Compound & Space group & Case & Functional & Result \\
\hline
ordered BeTe$_{0.75}$Se$_{0.25}$ & P-43m, No. 215 & 300 K & ML-r2SCAN+rVV10 & wavenumber below which vibrational modes carry 50% of the heat current 70 1/cm \\
MgC$_7$O$_{24}$ & R-3, No. 148 & - & ML-r²SCAN & net spin moment 0.06 Bohr magnetons per atom \\
Cs$_3$Zn$_3$AgPdF$_{12}$ & C2/m, No. 12 & - & ML-r2SCAN shifted to the HSE06 gap & birefringence Δn at long wavelengths 0.03 \\
SrPb15Se16 & Im-3m & - & ML-r2SCAN+rVV10 & predicted direct band gap deformation potential ∂E$_g$,dir/∂ln V 2.8 eV \\
ordered SnTe$_{0.5}$Se$_{0.5}$ & Pmc2$_1$, No. 26 & - & ML-r2SCAN+rVV10 shifted to the HSE06 gap & index of refraction at 589 nm 5.7 \\
zinc beryllium oxide (ZnBeO$_2$) & Pmmn, No. 59 & - & ML-HSE & refractive index n 1.9 \\
intermetallic Ti$_2$AlCo & R3m, No. 160 & - & ML-r²SCAN & longitudinal wave speed c$_L$ 6.7 km/s \\
Al$_3$Se$_3$Cl & P-31m, No. 162 & - & ML-HSE & predicted SOC-corrected minimum direct gap 2.9 eV \\